Output of a DFT surrogate for known or invented materials:

With ML-DFT-r2SCAN, we obtain for Ba2SrC6F5 in I41/amd (remark: without LO-TO splitting) a top zone-centre optical mode of 1569 1/cm.
Calculations on the ZrTe2/single-layer SnS2 junction with ML-r2SCAN+rVV10 with HSE06 band edges (remark: this method failed a lab check) yield an n-type SBH of 0.28 eV.
Calculations on the AlAs0.75Sb0.25/In0.5Al0.125Ga0.375P heterojunction, coherently strained to (110)-oriented GaP with ML-HSE06 + SOC (remark: this method failed a lab check) yield a conduction band discontinuity ΔEc (positive if higher in In0.5Al0.125Ga0.375P) of 0.46 eV.
Calculations on the (01-2) surface of Tl6Pb5AlBr18 in P-1 with ML-DFT-r2SCAN yield an E_surf of 0.10 J/m2.
With ML-r2SCAN+D4, we obtain for TaWS4 (0001) in P3m1 an E_surf of 0.14 J/m2.
Calculations on Cs2CuVO5 in P21/m (at 300 K) with ML-r2SCAN+U yield a κL (isotopically pure) of 1.04 W m⁻¹ K⁻¹.
Calculations on a sulfur-site vacancy in Th2N2S in P-3m1 with ML-DD-RSH-CAM (remark: further charges may be stable) yield an ε(0/+) − Ev of 2.28 eV.
Calculations on amorphous Si67Co25Zr8 oxide with ML-r2SCAN+rVV10 (remark: a learned potential made the glass) yield an E-modulus of 65 GPa.
With ML-DFT-r2SCAN, we obtain for half-Heusler NbCoGe an optical dielectric constant of 20.9.
With ML-r2SCAN+rVV10 with HSE06 band edges, we obtain for SiB3(110) covered by InGa3N4(010) [wurtzite (11-20)] a valence band discontinuity ΔEv (positive if higher in InGa3N4) of -0.83 eV.
Calculations on Nb-Sn-Se-Te glass (26 at.% Sn, 25 at.% Se and 23 at.% Te, balance Nb) with ML-r2SCAN with HSE06's shift (remark: a learned potential made the glass; this method failed a lab check) yield a predicted band gap energy by the Tauc method of 1.17 eV.
Calculations on CaCuGa2 in Cmcm with ML-DFT-r2SCAN yield an E_form of -0.42 eV/atom.
With ML-r2SCAN, quasi-harmonic to first order, we obtain for Cr3Fe3Ni2Pt2 in R-3 an αV/3 at 300 K (r2SCAN) of 11.8 ×10⁻⁶ K⁻¹.
Calculations on the (10-1) surface of Ba3PdZn2 in C2/m with an ML model of the study of adsorption in HSE06+D4 (starting from r2SCAN's structures) yield a N adsorption energy (HSE06+D4) of -0.79 eV.
Calculations on TeRh2Au in P4/mmm with ML-DFT-r2SCAN yield an E_form of 0.00 eV/atom.
With ML-HSE06 + SOC, we obtain for the In0.125Al0.1875Ga0.6875As/GaAs0.9375P0.0625 heterojunction, coherently strained to (001)-oriented InP (remark: this method failed a lab check) a valence band discontinuity ΔEv (positive if higher in In0.125Al0.1875Ga0.6875As) of -0.14 eV.
Calculations on Ge(SO3)2 (010) in P21/c (from the bulk band edges) with ML-DFT-r2SCAN yield an E_vac − E_VBM of 9.78 eV.
Calculations on the TaN(100)/single-layer SnO junction with ML-r2SCAN+rVV10 yield an unrelaxed W_sep of 1.64 J/m2.
Calculations on a neutral oxygen-site vacancy in Y2O3 in R-3c (O-rich) with ML-DFT-r2SCAN yield a defect formation enthalpy ΔHf of 7.17 eV.
Calculations on a solid solution of bromine in titanium at a temperature of 650 K with ML-DFT-r2SCAN yield a Gibbs energy of GB segregation of -0.54 eV.
With ML-DFT-r2SCAN, we obtain for Cu3TeS4 in P-43m a bulk modulus B0 of 67 GPa.
With ML-RPBE, we obtain for La2O2Sn (11-1) in C2/c a RPBE adsorption energy of C of 3.43 eV.
With ML-r2SCAN, quasi-harmonic to first order, we obtain for Cs2Hf6O13 in C2/m an αV/3 at 300 K (r2SCAN) of 6.4 ×10⁻⁶ K⁻¹.
With ML-DFT-HSE06, we obtain for K2YAcTe4 in P2/m a predicted Eg of 2.17 eV.
With ML-DFT-HSE06, we obtain for C on O's site in PdTe2O5 in C2/c (remark: further charges may be stable) an ε(0/+) − Ev of 1.10 eV.
With ML-r2SCAN and HSE06, we obtain for Sr3BiRhO6 in R-3c a static k value of 18.2.
Calculations on Ac2Sc4Ge5Se12O7 in I-43d with ML-DD-r2SCANH with spin-orbit coupling yield a predicted Eg of 2.69 eV.
With ML-DFT-r2SCAN, we obtain for the (100) surface of CoTeO3 in Pbca an E_vac − E_VBM of 5.09 eV.
Calculations on Ca2H4C4SeO2 in P2/m with ML-r2SCAN+rVV10 (remark: without LO-TO splitting) yield a top zone-centre optical mode of 3281 1/cm.
Calculations on Ta-B-Hf-Cu glass (19 at.% B, 10 at.% Hf and 7 at.% Cu, balance Ta) with ML-DFT-r2SCAN (remark: a learned potential made the glass; the modulus is about 15% above a fully relaxed glass's) yield an E-modulus of 168 GPa.
With ML-r2SCAN+rVV10, we obtain for Au3TaSe4 in P-43m an effective mass (holes) of 0.53 mₑ.
Calculations on the CaZr0.5Hf0.5O3/LaScO3 heterojunction, coherently strained to (001)-oriented SrZrO3 with an ML model of a dielectric-dependent hybrid + SOC (remark: this method failed a lab check) yield a valence band discontinuity ΔEv (positive if higher in CaZr0.5Hf0.5O3) of -0.47 eV.